formula  space group  case  theory  remark  result
a-Si37Se63 (at.%)  -  -  an ML model of a learned potential  -  density 3.00 g/cc
Cs2S2O8  P21/c  oxygen-site vacancy (V_O)  ML-DD-RSH-CAM  further charges may be stable  trap level Et − Ev (1-/0) 7.00 eV
a-(SiO2)0.641(Al2O3)0.282(SrO)0.077  -  -  ML-r2SCAN  a learned potential made the glass  predicted bandgap with tail states 4.50 eV
Sr4Hf2Mg2TiS12  C2/m  -  ML-r2SCAN  -  effective mass of a hole (m*h) 0.99 m_0
Ta3V electrode on amorphous Al2O3, with 2 O/nm² at the interface  -  -  ML-r2SCAN  a learned potential made the glass  unrelaxed W_sep 2.71 J m-2
Ir(111)/single-layer phosphorene  -  -  ML-r2SCAN+rVV10  -  unrelaxed work of adhesion 3.42 J m-2
PrOCl  P4/nmm  interstitial Cl  ML-r2SCAN+rVV10 with HSE06 band edges  further charges may be stable; 4f levels left out  trap level Et − Ev (1-/0) 2.10 eV
ZnSe/ZnTe heterojunction on a (001) GaSb substrate  -  -  ML-HSE06 + SOC  this method failed a lab check  band offset VBM(ZnSe) − VBM(ZnTe) -0.54 eV